Estimates, from a fitted model

For each compound: ML-estimated linear thermal expansion coefficient [10⁻⁶ K⁻¹]; ML-estimated Debye temperature [K]; ML-estimated bulk modulus K [GPa]; ML-estimated shear modulus [GPa]
HfSeO: 7.5 312 129 56
Sc$_4$Tb$_2$S: 12 272 60 33
CaBa(SiO3)2: 12 457 82 46
In$_8$As$_6$AlP$_3$: 5.4 267 64 31
Sr$_2$NiO$_3$: 13 437 111 62
MoInS$_2$: 10 268 74 34
S0.63V0.37: 14 406 81 44
Sb$_{2.9}$As$_{1.1}$: 13 218 42.1 25